Machine-learning estimates, not calculations

hexagonal C(0001) covered by tetragonal WSi$_2$(001)
functional: estimated r²SCAN+rVV10
ideal work of separation (W$_{sep}$): 0.5 J m-2

Pm-3m ZrRu(100) on Cmcm Pd3S(111)
functional: estimated r²SCAN+rVV10
ideal work of separation (W$_{sep}$): 4.75 J m-2